Output of a DFT surrogate (not calculations).

Compound; Space group; Method; Predicted band gap [eV]
Ga2Sn2O5; P2_1/c; ML-r²SCAN; 1.9
InPHBr; P3m1; ML-r2SCAN+rVV10; 1.6